Estimated by a model fitted to DFT

Calculations on Pm-3m TiRu(110) on P63/mmc C(0001) with ML-predicted r²SCAN+rVV10 yield a W_sep of 1.18 J/m2.